Predictions of a model fitted to DFT for materials that may not exist:

The (101) facet of calcium iridium germanide CaIr₂Ge₂ (I4/mmm) was studied in ML-r2SCAN, where its E_vac − EF equals 4.03 eV.